Estimated by a model fitted to DFT

hafnon (hafnium(IV) silicate), Ba(Si)–Re(Si) complex / ML-predicted HSE06 (remark: shallow levels aren't counted) / (3-/4-) transition level above the valence band: 7.05 eV